Machine-learned estimates follow: all values approximate what the named method would give, and none is a calculation or measurement. Some random noise has been added.

The surrogate DFT-HSE06 prediction for the neutral-pair binding energy (positive when the pair is more stable than its separate neutral parts) of the Se monovacancy and the Au_W substitutional defect side by side in 1L-WSe2 is about 1.31 eV.
This section concerns one chromium atom adsorbed on the sheet and an extra iron atom on the monolayer on neighbouring sites in 1L-MoSe2, whose pair stabilization energy (energy saved by combining two neutral defects into a neutral complex) in surrogate DFT-HSE06 is 2.38 eV.
This section concerns the $\mathrm{Li_{Hf}}$–$\mathrm{Sn_{Hf}}$ pair in ferroelectric orthorhombic HfO$_2$, whose binding energy (positive if they attract) (between neutral defects) in surrogate DFT-HSE06 is 0.10 eV.
Next is the W-Al pair (W_{Y}–Al_{i}) in cubic Y2O3, where surrogate DFT-HSE06 puts the binding energy Eb for neutral pair from neutral constituents (> 0 is attractive) at 1.2 eV.
Here the pair binding energy (energy cost of separating the pair) for neutral pair from neutral constituents for the (N$_\text{Se}$ + H$_\text{i}$) complex in ZnSe is given by surrogate DFT-HSE06 as 4.2 eV.
When a single aluminum adatom and one silicon atom in place of a host S atom on neighbouring sites in 1L-WS2 is treated with surrogate DFT-HSE06, the neutral-pair binding energy is 2.29 eV.
The surrogate DFT-HSE06 prediction for the binding energy (positive means attraction) for neutral defects of a vacancy of In next to Mo on In's site in bixbyite In2O3 (Ia-3) is 3.3 eV.
